All values below are estimates from a machine-learned model of what the named method would give, not calculations or measurements. Some random noise has been added.

The short answer is that the ML-predicted HSE06 neutral binding energy (referenced to the two isolated neutral defects, positive if pairing is favoured) for the P-on-N substitution as a nearest neighbour of interstitial Pt in wurtzite GaN is 1.34 eV.
ML-predicted HSE06 puts the neutral-pair binding energy for a complex of the Al monovacancy and La substituting for Al at nearest-neighbour separation in wurtzite AlN at 1.17 eV.
With exchange and correlation described by ML-predicted HSE06, the pair binding energy (neutral charge states, negative if unbound) for a complex of Cr occupying one W site and an adsorbed O atom at nearest-neighbour separation in monolayer WS2 is 1.2 eV.
Using ML-predicted HSE06, we find that the binding energy (cost of moving the two defects far apart, all species neutral) for an interstitial Co atom in the first coordination shell of a vacancy left by a missing N atom in wurtzite GaN is 3.44 eV.
Note on vanadium substituting for Ce and one Li atom in an interstitial position side by side in CeO2 (Fm-3m): binding energy (separated minus paired, all defects neutral) with ML-predicted HSE06 is 1.9 eV.
The binding energy (drop in energy from two distant neutral defects to one neutral pair) that ML-predicted HSE06 assigns to MgO (Fm-3m) containing substitutional Br on the O site and the Cr interstitial as nearest neighbours is 0.6 eV.
If ML-predicted HSE06 is used for the nearest-neighbour configuration of the B adatom and the Ru adatom in monolayer WSe2, the resulting pair stabilization energy (energy saved by combining two neutral defects into a neutral complex) is about 2.6 eV.
Method: ML-predicted HSE06; property: binding energy; structure: interstitial Pt and a single Cu atom replacing Ga in adjacent positions in the zinc-blende GaP lattice (remark: all defects neutral); value: about 2.0 eV.
Based on ML-predicted HSE06, the pair binding energy (neutral charge states, negative if unbound) for zinc-blende ZnSe with Hf on the Zn sublattice sitting right next to an interstitial Mn atom is estimated at about 1.3 eV.
This section concerns Si on the O sublattice as a nearest neighbour of a single Na interstitial in θ-Al2O3, whose neutral-state binding energy in ML-predicted HSE06 is about 2.2 eV.
In the case of an interstitial C atom and one Sc atom in place of a host Ga atom in adjacent positions in the β-Ga2O3 lattice, the pair stabilization energy (energy saved by combining two neutral defects into a neutral complex) from ML-predicted HSE06 is about 0.1 eV.
ML-predicted HSE06 | a complex of substitutional O on the C site and the Ru interstitial at nearest-neighbour separation in 4H-SiC | binding energy (separated minus paired, all defects neutral) | about 2.7 eV
In the ML-predicted HSE06 description of a single Se atom replacing N and the Sr-on-B substitution in adjacent positions in the BN (F-43m) lattice, the neutral-pair binding energy is 2.8 eV.
Density functional theory with ML-predicted HSE06 puts the defect-pair binding energy for the C interstitial with Ag at a site normally held by Ga as its nearest neighbour in Ga2O3 (C2/m) (remark: all defects neutral) at 2.1 eV.
With ML-predicted HSE06, the binding energy (separated minus paired, all defects neutral) for Zn at a site normally held by B adjacent to one Hf atom in an interstitial position in bulk hexagonal BN is about 6.4 eV.
Our ML-predicted HSE06 estimate of the pair binding energy (neutral charge states, negative if unbound) for one N atom in an interstitial position and one O atom in an interstitial position on neighbouring sites in MgO (Fm-3m) is about 1.7 eV.
For the nearest-neighbour configuration of Sb substituting for Ti and the V_Ti defect in tetragonal SrTiO3, the binding energy (energy released when two neutral defects form a neutral pair) expected from ML-predicted HSE06 is 3.5 eV.
